# Surrogate-model predictions for possibly hypothetical materials

ML-r2SCAN+rVV10 gives the (010) face of Fe2Pd6Ag intermetallic (space group #12) a surface energy of 1.9 J/m2.